{"formula": "RaCaY2F10", "sg": "P-3", "xc": "ML-r2SCAN", "me* [m₀]": 1.87}
{"formula": "FrRbNaBiI3Br3", "sg": "#2", "xc": "ML-r²SCAN+rVV10", "me* [m₀]": 1.05}
{"formula": "C12H14N2Se6", "sg": "P-1", "xc": "ML-r²SCAN+rVV10", "me* [m₀]": 2.19}
{"formula": "RaYAl2AgF12", "sg": "#163", "xc": "ML-r2SCAN", "me* [m₀]": 0.61}
{"formula": "B1 KH", "xc": "ML-r²SCAN+rVV10", "me* [m₀]": 0.54}
{"formula": "SbAl3O6", "sg": "#146", "xc": "ML-HSE06 with spin-orbit coupling where it matters, over all directions", "me* [m₀]": 0.96}
{"formula": "Cs2NaPaTlRhF12", "sg": "#8", "xc": "ML-r2SCAN", "me* [m₀]": 33}
{"formula": "Mg4GeSi", "sg": "R-3m", "xc": "ML-r2SCAN", "me* [m₀]": 0.274}
{"formula": "C11H12O7S", "sg": "#4", "xc": "ML-r²SCAN+rVV10", "me* [m₀]": 6.5}
{"formula": "Cs3Ni2Cl7", "sg": "I-4m2", "xc": "ML-r²SCAN+U", "me* [m₀]": 7.9}
{"formula": "ScIrS3", "sg": "#13", "xc": "ML-r²SCAN+rVV10", "me* [m₀]": 0.97}
{"formula": "MgInBHO4", "sg": "I-4", "xc": "ML-r²SCAN+rVV10", "me* [m₀]": 0.87}
{"formula": "CsTlAu2Se2", "sg": "#38", "xc": "ML-r²SCAN+rVV10", "me* [m₀]": 0.50}
{"formula": "FH4CuPO4·H2O", "sg": "#31", "xc": "ML-r²SCAN+rVV10", "me* [m₀]": 12.9}
{"formula": "K2NaMgTaAlF12", "sg": "#166", "xc": "ML-r2SCAN", "me* [m₀]": 21.2}
{"formula": "ZnV2Te2Br8", "sg": "P-1", "xc": "ML-r²SCAN+rVV10", "me* [m₀]": 4.6}
{"formula": "Rb3Tl2Br9", "sg": "#164", "xc": "ML-r²SCAN+rVV10", "me* [m₀]": 0.248}
{"formula": "CsFeGaF6", "sg": "Imma", "xc": "ML-r²SCAN+U", "me* [m₀]": 0.54}
{"formula": "RbC4O2N2H3Te", "sg": "C2/m", "xc": "ML-r2SCAN", "me* [m₀]": 1.73}
{"formula": "V3O6(SbO4)", "sg": "#115", "xc": "ML-r²SCAN+rVV10", "me* [m₀]": 2.39}
{"formula": "MgZn3Te4", "sg": "Amm2", "xc": "ML-r²SCAN+rVV10", "me* [m₀]": 0.149}
{"formula": "BaDyFe4CuO8", "sg": "P21", "xc": "ML-r²SCAN+U", "me* [m₀]": 9.6}
{"formula": "YAl8In4Ga3Sb16", "sg": "#82", "xc": "ML-r²SCAN+rVV10", "me* [m₀]": 0.198}
{"formula": "La2ScMoO6", "sg": "#14", "xc": "ML-r²SCAN+U", "me* [m₀]": 1.89}
{"formula": "KTi2Tl6SbS9", "sg": "C2/m", "xc": "ML-r²SCAN+rVV10", "me* [m₀]": 1.60}
{"formula": "Ca2TaSeO6", "sg": "#12", "xc": "ML-r²SCAN+U", "me* [m₀]": 1.04}
{"formula": "C4H14Br4N2Pb", "sg": "#2", "xc": "ML-r²SCAN+rVV10", "me* [m₀]": 0.51}
{"formula": "NaRuO3", "sg": "#167", "xc": "ML-r²SCAN+U", "me* [m₀]": 0.72}
{"formula": "C20H30Cl2O2P2Pt", "sg": "#2", "xc": "ML-r²SCAN+rVV10", "me* [m₀]": 7.7}
{"formula": "RbGdCdSe3", "sg": "#1", "xc": "ML-r²SCAN+rVV10", "me* [m₀]": 2.22}
{"formula": "Mg2ZnMnO4", "sg": "I-42m", "xc": "ML-r²SCAN+U", "me* [m₀]": 0.34}
{"formula": "BeIn4Ga2F8", "sg": "#119", "xc": "ML-r²SCAN+rVV10", "me* [m₀]": 0.45}